Within ML-r²SCANh, Pr2Te2O7 (space group Fd-3m) is found to have a static dielectric constant κ of 43.1. Fe5Bi4LaO15 (space group P1) was studied in ML-PBEsol+U, where its static dielectric constant κ equals 53.9. ZnNa2SiTe2Se2 (space group C2) was studied in ML-r2SCAN meta-GGA, where its static dielectric constant κ equals 10.7. Within ML-r²SCAN and HSE06, MnSrTeO6 (space group P-31c) is found to have a static dielectric constant κ of 10.2. Ce7Ni2O16 (space group I41/amd) was studied in ML-r²SCAN+U, where its static dielectric constant κ equals 29.1. Sn2CuSe3O9 (space group P-1) was studied in ML-r²SCAN and HSE06, where its static dielectric constant κ equals 8.4. Within ML-r2SCAN meta-GGA, lanthanum orthoantimonate (LaSbO4) (space group Fm-3m) is found to have a static dielectric constant κ of 15.6. Within ML-r²SCANh, calcium metatantalate (CaTa2O6) (space group Pmn21) is found to have a static dielectric constant κ of 60.4.